Estimates, from a fitted model

For each compound: ML-estimated linear expansion coefficient [×10⁻⁶ K⁻¹]; ML-estimated heat of formation [eV/atom]; ML-estimated Debye temperature Θ_D [K]; ML-estimated bulk modulus [GPa]; ML-estimated elastic modulus E [GPa]
cubic TiGeF$_{7}$ [Pm-3m]: 14 -3.0 280 23.1 44.2
Na$_{0.33}$K$_{0.67}$AsSe$_{2}$: 30 -0.64 170 17.4 24.0
BaSrAl4O8: 9 -3.5 470 91 125
Hf$_{3}$CeN$_{5}$: 7.1 -1.9 440 194 293
BiCrTeSe$_{6}$: 13 -0.30 170 36.7 39.8
GaKGeO$_{4}$: 12 -2.2 350 52 65
Ga$_{6}$Mg$_{4}$SO$_{12}$: 5.3 -2.5 510 126 137
GeZnO$_{3}$: 8 -1.9 490 195 176
Ba$_{0.75}$Mg$_{0.25}$RbF$_{2.8}$O$_{0.1}$: 25 -3.6 280 46.4 57
cubic Pb$_{2}$Ho$_{2}$O$_{7}$ [Fm-3m]: 10 -2.3 370 166 190
Mg$_{13}$Nd: 21 -0.04 360 37.8 57
GaSr$_{4}$B$_{3}$O$_{10}$: 12 -3.0 410 81 95
Li2Fe(WO4)2: 13 -2.2 400 114 128
Se$_{2}$S: 32 0.00 160 13.5 23.8
TaGdBa$_{2}$S$_{6}$: 12 -2.0 250 66 75
Ni$_{3}$Tl$_{4}$: 19 0.07 180 77 73